crystal; functional; remark; interface separation energy [J/m^2]
RuAl(110) on RuB2(110) (ruthenium diboride structure); ML-r2SCAN+rVV10; this method failed a lab check; 4.33
Pb(111) on WSi2(110) (molybdenum disilicide structure); ML-r2SCAN+rVV10; this method failed a lab check; 1.51
Ba(110)/Sn-terminated CaSnO3(010) stack; ML-r2SCAN+rVV10; this method failed a lab check; 2.67
TiAl(101)/corundum-type In2O3(11−20) stack; ML-r2SCAN+rVV10; this method failed a lab check; 3.40
Al(111)/ReO3(110) stack; ML-r2SCAN+rVV10; this method failed a lab check; 1.93
Ba(110)/LiTaO3(11−20) stack; ML-r2SCAN+rVV10; this method failed a lab check; 1.40
CuZn(110)/YSi(111) stack; ML-r2SCAN+rVV10; this method failed a lab check; 2.24
CuZn(110) on KMgF3(110) (cubic perovskite structure); ML-r2SCAN+rVV10; this method failed a lab check; 0.48